Q: What does ML-DFT-r2SCAN give for crystalline WZrN2 on amorphous ZrO2 (remark: a learned potential made the glass)?
A: The unrelaxed W_sep is 1.66 J/m².

Q: What does ML-DFT-r2SCAN give for MnTi deposited on a-SiO2 (remark: a learned potential made the glass)?
A: The unrelaxed W_sep is 2.62 J/m².

Q: What does ML-DFT-r2SCAN give for PtV on amorphous HfSiO4 (remark: a learned potential made the glass)?
A: The unrelaxed W_sep is 1.56 J/m².

Task: estimate the ML-DFT-r2SCAN result for crystalline NbZrC2 deposited on a-Al2O3 (remark: a learned potential made the glass).
Answer: unrelaxed W_sep 1.32 J/m²

Q: What does ML-DFT-r2SCAN give for crystalline TaWN2 on amorphous Al2O3 (remark: a learned potential made the glass)?
A: The unrelaxed W_sep is 1.18 J/m².

Task: estimate the ML-DFT-r2SCAN result for crystalline Hf3Al deposited on a-ZrO2 (remark: a learned potential made the glass).
Answer: unrelaxed W_sep 4.38 J/m²

Task: estimate the ML-DFT-r2SCAN result for crystalline Ir3Zr deposited on a-HfO2 (remark: a learned potential made the glass).
Answer: unrelaxed W_sep 3.28 J/m²

Q: What does ML-DFT-r2SCAN give for crystalline CrBa deposited on a-ZrO2, with 4.5 interfacial O atoms per nm² (remark: a learned potential made the glass)?
A: The unrelaxed W_sep is 2.95 J/m².

Q: What does ML-DFT-r2SCAN give for largely disordered ScV on amorphous ZrO2 with 2 O/nm² between them (remark: a learned potential made the glass)?
A: The unrelaxed W_sep is 4.88 J/m².

Q: What does ML-DFT-r2SCAN give for Pt3La deposited on a-HfSiO4, with 4.5 interfacial O atoms per nm² (remark: a learned potential made the glass)?
A: The unrelaxed W_sep is 2.11 J/m².

Q: What does ML-DFT-r2SCAN give for LaSi on amorphous ZrO2 with 4.5 O/nm² between them (remark: a learned potential made the glass)?
A: The unrelaxed W_sep is 3.55 J/m².

Q: What does ML-DFT-r2SCAN give for crystalline Mo3WN4 deposited on a-ZrO2 (remark: a learned potential made the glass)?
A: The unrelaxed W_sep is 2.41 J/m².

Task: estimate the ML-DFT-r2SCAN result for crystalline Ru3NbN4 deposited on a-HfO2 (remark: a learned potential made the glass).
Answer: unrelaxed W_sep 2.00 J/m²

Q: What does ML-DFT-r2SCAN give for crystalline Ti3AlN4 on amorphous HfO2 with 4.5 O/nm² between them (remark: a learned potential made the glass)?
A: The unrelaxed W_sep is 5.17 J/m².

Task: estimate the ML-DFT-r2SCAN result for Pb3Co deposited on a-ZrO2 (remark: a learned potential made the glass).
Answer: unrelaxed W_sep 0.23 J/m²

Q: What does ML-DFT-r2SCAN give for Zr3Ru deposited on a-Al2O3 (remark: a learned potential made the glass)?
A: The unrelaxed W_sep is 3.35 J/m².